Machine-learning estimates, not calculations

Compound	Space group	Case	Theory	Remark	Result
monoclinic hafnium oxide	-	silicon replacing hafnium complexed with boron replacing hafnium	estimated HSE06	shallow levels aren't counted	transition level above valence band (0/-1) 1.14 eV
SiC	F-43m	vanadium migration by the interstitial mechanism, 3C, charge +3	ML-HSE06	-	migration barrier 3 eV
α-quartz silica	-	interstitial carbon (C_i) diffusion, charge state +2	ML-r2SCAN	-	migration barrier 1.62 eV
ordered ferroelectric HZO	-	interstitial copper (Cu_i) diffusion, charge state +2	ML-predicted r2SCAN	-	migration barrier 1.98 eV
baddeleyite (zirconia)	-	silicon replacing zirconium complexed with iodine replacing oxygen	estimated HSE06	-	binding energy (positive if they attract) (between neutral defects) 1.64 eV
sapphire (alumina)	-	manganese replacing aluminum complexed with iodine replacing oxygen	ML-estimated HSE06	shallow levels aren't counted	transition level below conduction band (+1/0) 4.76 eV
GaP	F-43m	Ca migration by the interstitial mechanism, zinc-blende, charge +2	surrogate r2SCAN	-	migration barrier 1.5 eV
silicon (Si)	-	substitutional oxygen complexed with substitutional carbon	ML-predicted HSE06	-	binding energy (positive if they attract) (C_Si(0) + O_Si(-1) → C_Si–O_Si(-1)) 1.18 eV